Values estimated by a neural network for known or invented materials (not calculations):

In0.0625Al0.9375P/GaP, strained to Al0.6875Ga0.3125P (110) / ML-HSE06 with spin–orbit coupling (remark: this method failed a lab check) / VBM of In0.0625Al0.9375P relative to GaP -0.52 eV
GaNb deposited on Al2O3 / ML-r²SCAN (remark: a learned potential made the glass) / unrelaxed interfacial separation energy per unit area 0.88 J/m2
tetragonal W3Ge4(301) surface (#139) / ML-r²SCAN / workfunction 4.53 eV
tetragonal Zr2CoGe2Pd4Ru7Rh8 (#123) / ML-r²SCAN / K0 242 GPa